Estimates for ideal, clean interfaces

Within surrogate r2SCAN+rVV10, MAX-phase V<sub>2</sub>GaC (0001) deposited on orthorhombic BaSiN<sub>2</sub> (010) (remark: this method failed a lab check: work of separation) is found to have a work of separation of 0.71 J/m². Within surrogate r2SCAN+rVV10, bcc Li (100) deposited on tetragonal PtS (101) (remark: this method failed a lab check: work of separation) is found to have a work of separation of 2.74 J/m². monoclinic Ni<sub>5</sub>Ge<sub>3</sub> (100) deposited on cubic C (111) was studied in surrogate r2SCAN+rVV10 (remark: this method failed a lab check: work of separation), where its work of separation equals 4.65 J/m². Im-3m Na(100) on P63/mmc PdTe(10-10) was studied in surrogate r2SCAN+rVV10, where its work of separation equals 1.38 J/m².